Estimated by a model fitted to DFT

Cs(110) [Im-3m] covered by Bi₂Ru₂O₇(100) [Fd-3m] by ML-r2SCAN+rVV10 → work of separation per unit area 1.76 J m-2
NaMgF₃(001) [Pnma] covered by LuMg(100) [Pm-3m] by ML-r2SCAN+rVV10 (remark: this method failed a lab check: work of separation) → work of separation per unit area 1.01 J m-2
Na₂S(111) [Fm-3m] covered by Li₃Sb(111) [Fm-3m] by ML-r2SCAN+rVV10 → work of separation per unit area 0.71 J m-2
AlP(100) [F-43m] covered by CuAu₃(100) [Pm-3m] by ML-r2SCAN+rVV10 (remark: this method failed a lab check: work of separation) → work of separation per unit area 2.52 J m-2
P42/nmc HfO2(001) on R-3m RbDyO2(0001) by ML-r2SCAN+rVV10 → work of separation per unit area 0.27 J m-2
InI(010) [Cmcm] covered by LaSn₃(110) [Pm-3m] by ML-r2SCAN+rVV10 (remark: this method failed a lab check: work of separation) → work of separation per unit area 0.64 J m-2
MoSi₂(001) [I4/mmm] covered by Mn₂Au(110) [I4/mmm] by ML-r2SCAN+rVV10 → work of separation per unit area 2.8 J m-2
Sr₂Ta₂O₇(010) [Cmcm] covered by SrRuO₃(010) [Pnma] by ML-r2SCAN+rVV10 (remark: this method failed a lab check: work of separation) → work of separation per unit area 1.43 J m-2
Fm-3m Ag(111) on Fm-3m ScB12(111) by ML-r2SCAN+rVV10 → work of separation per unit area 2.42 J m-2
Gd₂BiO₂(101) [I4/mmm] covered by In(101) [I4/mmm] by ML-r2SCAN+rVV10 → work of separation per unit area 0.79 J m-2
YCo₅(0001) [P6/mmm] covered by NbAs(001) [I4₁md] by ML-r2SCAN+rVV10 → work of separation per unit area 4.03 J m-2
P63/mmc Nb2AlC(10-10) on F-43m HfPdSn(110) by ML-r2SCAN+rVV10 (remark: this method failed a lab check: work of separation) → work of separation per unit area 2.46 J m-2